Surrogate-model predictions

zircon-type HfO4Si, interstitial cadmium diffusion, 2+ charge state
functional: surrogate HSE06
migration barrier: 0.16 eV

C [Fd-3m], Li_i-Al_C complex
functional: surrogate HSE06
remark: shallow levels aren't counted
(+1/0) donor level below the conduction band: 5.01 eV

θ-Al2O3, interstitial rhenium diffusion, 3+ charge state
functional: ML-predicted r2SCAN
migration barrier: 1.54 eV

quartz (O2Si) [P3_221], Cr_i-Hf_Si complex
functional: ML-HSE06
association energy for Hf_Si⁰ + Cr_i⁻¹ → (Hf_Si-Cr_i)⁻¹ (> 0 is attractive): 0.97 eV

diamond-cubic Ge [Fd-3m], vacancy of Ge next to interstitial C
functional: ML-predicted HSE06
association energy for V_Ge⁰ + C_i⁺¹ → (V_Ge-C_i)⁺¹ (> 0 is attractive): 2.62 eV

monoclinic O2Zr, interstitial aluminum diffusion, 3+ charge state
functional: ML-HSE06
migration barrier: 2.25 eV

monoclinic HfO2 [P21/c], Se on O's site next to interstitial Be
functional: ML-predicted HSE06
association energy for Fermi level at the conduction band minimum (> 0 is attractive): 0.62 eV

sinoite (N2OSi2), Na_i-Co_i complex
functional: ML-predicted HSE06
association energy for Co_i⁻¹ + Na_i⁺¹ → (Co_i-Na_i)⁰ (> 0 is attractive): 1.55 eV

hexagonal La2O3 [P-3m1], F on O's site next to Li on La's site
functional: ML-predicted HSE06
association energy for F_O⁺¹ + Li_La⁰ → (F_O-Li_La)⁺¹ (> 0 is attractive): 0.47 eV

GaN, H_i-La_Ga complex
functional: ML-predicted HSE06
remark: shallow levels aren't counted
(+1/−1) transition level above the valence band: 2.93 eV

rhombohedral AlLaO3, interstitial boron diffusion, 1- charge state
functional: ML-estimated r2SCAN
migration barrier: 1.89 eV

Si, Mn_i-Se_Si complex
functional: ML-estimated HSE06
association energy for Se_Si⁺¹ + Mn_i⁺¹ → (Se_Si-Mn_i)⁺² (> 0 is attractive): 0.42 eV

rock-salt CTa, V_C-mediated Cu_C diffusion
functional: ML-r2SCAN
migration barrier: 3.89 eV

SeZn, Ti_Zn-N_Se complex
functional: ML-HSE06
remark: shallow levels aren't counted
(+1/0) donor level below the conduction band: 1 eV

OZn, P_Zn-F_O complex
functional: estimated HSE06
remark: shallow levels aren't counted
(+4/+2) transition level above the valence band: 1.18 eV

rutile O2Ti, interstitial cobalt diffusion, 1+ charge state
functional: estimated r2SCAN
migration barrier: 0.94 eV

zircon-type O4SiZr, interstitial platinum diffusion, neutral charge state
functional: ML-HSE06
migration barrier: 0.63 eV

ordered Hf0.5Zr0.5O2 [Pc], F_i-Sc_Hf complex, modeled as an ordered alloy
functional: surrogate HSE06
association energy for Sc_Hf⁰ + F_i⁰ → (Sc_Hf-F_i)⁰ (> 0 is attractive): 0.97 eV

beta-Ga2O3, complex formed by the vanadium interstitial and a tantalum dopant on a gallium site
functional: ML-HSE06
remark: shallow levels aren't counted
(+1/0) donor level above the valence band: 3.88 eV

AsGa, Sn_Ga-Ni_Ga complex
functional: estimated HSE06
association energy for Ni_Ga⁻¹ + Sn_Ga⁺¹ → (Ni_Ga-Sn_Ga)⁰ (> 0 is attractive): 0.24 eV

beta-N4Si3, Si_N-Ga_Si complex
functional: ML-HSE06
association energy for Ga_Si⁰ + Si_N⁺² → (Ga_Si-Si_N)⁺² (> 0 is attractive): 3.4 eV

ceria (CeO2) [Fm-3m], Se_O-Hf_Ce complex
functional: surrogate HSE06
association energy for Fermi level in the middle of the gap (> 0 is attractive): 0.65 eV

InP, Na_In-C_P complex
functional: estimated HSE06
association energy for neutral pair from neutral constituents (> 0 is attractive): 0.78 eV

h-BN, W_B-Al_B complex
functional: ML-estimated HSE06
association energy for Al_B⁰ + W_B⁺² → (Al_B-W_B)⁺² (> 0 is attractive): 0.37 eV

4H-SiC [P63mc], interstitial C next to interstitial Cl
functional: surrogate HSE06
remark: shallow levels aren't counted
(0/−1) acceptor level below the conduction band: 0.78 eV

TeZn, interstitial ruthenium diffusion, 2+ charge state
functional: ML-r2SCAN
migration barrier: 0.96 eV

Pt, V_Pt-mediated Ta_Pt diffusion
functional: ML-predicted r2SCAN
migration barrier: 1.35 eV

orthorhombic F3Y, interstitial platinum diffusion, neutral charge state
functional: estimated HSE06
migration barrier: 1.13 eV

wurtzite BeO [P6_3mc], Co_i-Li_Be complex
functional: ML-HSE06
association energy for Fermi level in the middle of the gap (> 0 is attractive): 1.08 eV

rutile GeO2, interstitial manganese diffusion, neutral charge state
functional: surrogate HSE06
migration barrier: 0.41 eV

bixbyite O3Y2, interstitial boron diffusion, 3+ charge state
functional: surrogate r2SCAN
migration barrier: 2.04 eV

zinc-blende Si0.5Ge0.5, Cu_i-B_Si complex, modeled as an ordered alloy
functional: ML-predicted HSE06
association energy for Fermi level at the conduction band minimum (> 0 is attractive): 0.37 eV